Surrogate-model predictions

Pd2B(101) (Pnnm) on a Rh(110) (Fm-3m) substrate by ML-estimated r2SCAN+rVV10 → work of separation (WoS) 4.12 J/m^2
ScSb(100) (Fm-3m) on a Zr5Si3(10-10) (P63/mcm) substrate by ML-estimated r2SCAN+rVV10 → work of separation (WoS) 2.29 J/m^2
LaGa2(10-12) (P6/mmm) on a ThGe(100) (Fm-3m) substrate by ML-estimated r2SCAN+rVV10 → work of separation (WoS) 1.74 J/m^2
CuGaS2(110) (I-42d) on a RbHoO2(10-14) (R-3m) substrate by ML-estimated r2SCAN+rVV10 → work of separation (WoS) 0.64 J/m^2
Ag3PO4(110) (P-43n) on a K2PdCl4(201) (P4/mmm) substrate by ML-estimated r2SCAN+rVV10 → work of separation (WoS) 0.46 J/m^2
MgRh2O4(100) (Fd-3m) on a CuRhO2(01-12) (R-3m) substrate by ML-estimated r2SCAN+rVV10 → work of separation (WoS) 2.16 J/m^2
I4/m Hf5Te4(110) on Pm-3m AuZn(110) by ML-estimated r2SCAN+rVV10 → work of separation (WoS) 1.4 J/m^2
TaMoN(001) (P4/nmm) on a Co2MnAl(100) (Fm-3m) substrate by ML-estimated r2SCAN+rVV10 → work of separation (WoS) 2.92 J/m^2
ScB2(11-20) (P6/mmm) on a Cu3Sn(100) (Pmmn) substrate by ML-estimated r2SCAN+rVV10 → work of separation (WoS) 3.08 J/m^2
PtSn(10-11) (P63/mmc) on a Bi2Te2Se(0001) (R-3m) substrate by ML-estimated r2SCAN+rVV10 (remark: this method failed a lab check: work of separation) → work of separation (WoS) 0.97 J/m^2
I-42m Cu2CdGeTe4(001) on P-1 Fe3Al2Si3(001) by ML-estimated r2SCAN+rVV10 → work of separation (WoS) 2 J/m^2
TaNi2(001) (I4/mmm) on an Os(0001) (P63/mmc) substrate by ML-estimated r2SCAN+rVV10 → work of separation (WoS) 5.05 J/m^2
Ti2GaN(0001) (P63/mmc) on an As2Te3(100) (C2/m) substrate by ML-estimated r2SCAN+rVV10 (remark: this method failed a lab check: work of separation) → work of separation (WoS) 3.17 J/m^2
ZrS3(001) (P21/m) on a V2MoO8(010) (Cmm2) substrate by ML-estimated r2SCAN+rVV10 → work of separation (WoS) 0.26 J/m^2
Sr3BiN(100) (Pm-3m) on a MgTiO3(01-12) (R-3) substrate by ML-estimated r2SCAN+rVV10 → work of separation (WoS) 1.89 J/m^2
Be(10-10) (P63/mmc) on a Zr(10-11) (P63/mmc) substrate by ML-estimated r2SCAN+rVV10 → work of separation (WoS) 3.64 J/m^2